Surrogate-model predictions

[estimated HSE06] anatase (TiO2), V(O)-As(O) pair: binding energy (positive if they attract) (between neutral defects) = 1.83 eV
[ML-estimated HSE06] cubic diamond (C), F(i)-Cu(i) pair (remark: shallow levels aren't counted): transition level above valence band (0/-1) = 4.5 eV
[ML-HSE06] 4H-SiC, F(i)-V(C) pair (remark: shallow levels aren't counted): transition level above valence band (+1/0) = 1.92 eV
[ML-predicted HSE06] low quartz (SiO2), Na(i)-Fe(Si) pair: binding energy (positive if they attract) (Fe_Si(-1) + Na_i(+1) → Fe_Si–Na_i(0)) = 1.26 eV
[surrogate HSE06] zinc-blende GaP (F-43m), interstitial C next to interstitial F (remark: shallow levels aren't counted): transition level above valence band (-1/-2) = 2.13 eV
[ML-predicted HSE06] α-Al2O3 (R-3c), Sn on Al's site next to interstitial H: binding energy (positive if they attract) (Sn_Al(-1) + H_i(-1) → Sn_Al–H_i(-2)) = 0.3 eV
[ML-estimated HSE06] 2H-WSe2 (P63/mmc), Ge on W's site next to K on W's site (remark: shallow levels aren't counted): transition level above valence band (+1/0) = 0.1 eV
[ML-estimated HSE06] hexagonal BN, Mg(B)-C(B) pair: binding energy (positive if they attract) (Fermi level at mid-gap) = 1.95 eV
[ML-estimated HSE06] CaF2 (Fm-3m), Be on Ca's site next to interstitial Cl: binding energy (positive if they attract) (Fermi level at the conduction band's bottom) = 0.16 eV
[ML-HSE06] baddeleyite-type HfO2, V(Hf)-As(Hf) pair: binding energy (positive if they attract) (As_Hf(+1) + v_Hf(-4) → As_Hf–v_Hf(-3)) = 1.79 eV
[ML-HSE06] 2H-WS2 (P63/mmc), Ga on W's site next to interstitial Mn (remark: shallow levels aren't counted): transition level above valence band (0/-1) = 0.62 eV
[estimated HSE06] c-Si, Cu(i)-Cu(i) pair (remark: shallow levels aren't counted): transition level above valence band (+1/0) = 0.67 eV